{"compound": "film of cubic cadmium telluride (110) on orthorhombic calcium zirconate (001)", "method": "ML-r2SCAN+rVV10", "remark": "this method failed a lab check", "work of separation W_sep [J m⁻²]": 0.59}
{"compound": "(001)-oriented AgBa2NaO4 surface", "space_group": "P4/mmm, #123", "method": "ML-r²SCAN", "E_surf [J m⁻²]": 0.74}
{"compound": "La7GaN8", "space_group": "Cm, #8", "system": "pair of La_Ga and Ga_La antisite defects, charge: 0", "method": "ML-r²SCAN", "energy required to interchange two atoms on nearby lattice sites [eV]": 1.85}
{"compound": "HfZr4GeO12", "space_group": "R32", "system": "(10-14) surface", "method": "ML-r2SCAN+rVV10", "ionization potential [eV]": 6.98}